Surrogate-model predictions

Formula, Theory, Remark, Work of separation [J/m²]
orthorhombic BeAl2O4(101) on orthorhombic Ta3N5(110), ML-predicted r2SCAN+rVV10, -, 2.04
cubic GdSb(100) on orthorhombic CaSc2O4(001), ML-predicted r2SCAN+rVV10, this method failed a lab check: work of separation, 1.28
cubic CdSe(110) on cubic BeS(110), ML-predicted r2SCAN+rVV10, -, 0.25
tetragonal Hf3Ge2(110) on orthorhombic NiSi(111), ML-predicted r2SCAN+rVV10, -, 4.11
orthorhombic MoGe2(100) on cubic Nb(110), ML-predicted r2SCAN+rVV10, -, 3.93
Fm-3m YB12(110) on P6/mmm HfB2(10-11), ML-predicted r2SCAN+rVV10, -, 3.84
cubic SrHg(100) on TiO2(101) [I4_1/amd], ML-predicted r2SCAN+rVV10, this method failed a lab check: work of separation, 1.94
cubic Ag(110) on orthorhombic RuP2(010), ML-predicted r2SCAN+rVV10, this method failed a lab check: work of separation, 1.74